Properties predicted by machine learning for known or invented materials.

ordered CdSe0.25Te0.75 (space group No. 31)
functional: ML-HSE06+D3
predicted E_gap: 1.51 eV

MoO6Sr4 (space group No. 15)
functional: ML-r²SCAN+U and PBEsol+U
low-frequency dielectric constant: 17.2

CoLa8O8P8Zn7 (space group No. 129)
functional: ML-G0W0 with spin-orbit coupling
predicted E_gap: 1.03 eV

GaPt2Sc3 (space group No. 164), (10-12) face
functional: ML-r²SCAN
work function: 3.67 eV

BrI2NbO (space group No. 8), (20-3) face
functional: ML-r²SCAN+rVV10
surface formation energy: 0.15 J/m²

amorphous Ge15Sb12Se73
functional: ML-r²SCAN+rVV10
remark: a learned potential made the glass
density: 4.49 g cm⁻³

amorphous Sb22Se67Si6Sn5
functional: ML-r²SCAN+D3
remark: a learned potential made the glass
E_form: -0.20 eV atom⁻¹

amorphous Si80Te20 oxynitride with 68% N
functional: ML-r²SCAN+rVV10
remark: a learned potential made the glass
E_form: -1.36 eV atom⁻¹